Calculated results with some random noise added

When the 1NN complex of the Ga_Al substitutional defect with an empty O lattice site in θ-Al2O3 is calculated with approximate HSE06 (remark: Ga_Al–v_O(+2) has rearranged away from the named sites), the +2/0 charge-state transition energy above the VBM is 1.95 eV.